Predictions of a model fitted to DFT for known or invented materials (not simulated directly):

Compound, Method, Remark, Result
trigonal La₂O₃ (0001)/BaSnO₃ (100) heterostructure, ML-r2SCAN+rVV10 with HSE06 band edges, -, barrier height for holes going from La₂O₃ to BaSnO₃ 0.59 eV
Y₃TaO₇ (010)/MgH₂ (110) heterostructure, ML-r2SCAN+rVV10 with HSE06 band edges, -, barrier height for holes going from Y₃TaO₇ to MgH₂ -0.07 eV
SnS (100)/NiBr₂ (0001) heterostructure, ML-r2SCAN+rVV10 with HSE06 band edges, -, barrier height for holes going from SnS to NiBr₂ 2.07 eV
ThO₂ (110)/RbBr (100) heterostructure, ML-r2SCAN+rVV10 with HSE06 band edges, -, barrier height for holes going from ThO₂ to RbBr 0.42 eV
P-4m2 Ga2AsP(100) [zincblende (110)] on F-43m SiGe(110), ML-r2SCAN+rVV10 with HSE06 band edges, -, barrier height for holes going from Ga₂AsP to SiGe -0.49 eV
"P21/m ZrSe3(001) on Pnnm In4Te3(100), fit 2", ML-r2SCAN+rVV10 with HSE06 band edges, -, barrier height for holes going from ZrSe₃ to In₄Te₃ -0.72 eV
KMgF₃ (100)/CaF₂ (110) heterostructure, ML-r2SCAN+rVV10 with HSE06 band edges, -, barrier height for holes going from KMgF₃ to CaF₂ 0.08 eV
RbTbS₂ (101̄4)/KrF₂ (101) heterostructure, ML-r2SCAN+rVV10 with HSE06 band edges, 4f levels left out, barrier height for holes going from RbTbS₂ to KrF₂ 2.37 eV
RuSi (100)/Ca₂Ge (100) heterostructure, ML-r2SCAN+rVV10 with HSE06 band edges, -, barrier height for holes going from RuSi to Ca₂Ge -0.13 eV
Ca₄Bi₂O (001)/Li₂O (111) heterostructure, ML-r2SCAN+rVV10 with HSE06 band edges, -, barrier height for holes going from Ca₄Bi₂O to Li₂O 3.16 eV
CdSnAs₂ (110)/Na₂S₅ (110) heterostructure, ML-r2SCAN+rVV10 with HSE06 band edges, -, barrier height for holes going from CdSnAs₂ to Na₂S₅ 0.98 eV
"P-43m Cu3TaS4(110) on P4/nmm Ba2OTe(001), fit 2", ML-r2SCAN+rVV10 with HSE06 band edges, -, barrier height for holes going from Cu₃TaS₄ to Ba₂OTe -0.43 eV
CsPbCl₃ (100)/InP (100) heterostructure, ML-r2SCAN+rVV10 with HSE06 band edges, -, barrier height for holes going from CsPbCl₃ to InP 0.03 eV
P63/m PrBr3(10-10) on P21/c TaON(11-1), ML-r2SCAN+rVV10 with HSE06 band edges, 4f levels left out, barrier height for holes going from PrBr₃ to TaON -0.35 eV
YCuO₂ (101̄0)/K₂PtCl₄ (001) heterostructure, ML-r2SCAN+rVV10 with HSE06 band edges, -, barrier height for holes going from YCuO₂ to K₂PtCl₄ -0.18 eV
Na₂O (110)/Ga₂AsP (112) [zincblende (110)] heterostructure, ML-r2SCAN+rVV10 with HSE06 band edges, -, barrier height for holes going from Na₂O to Ga₂AsP -2.86 eV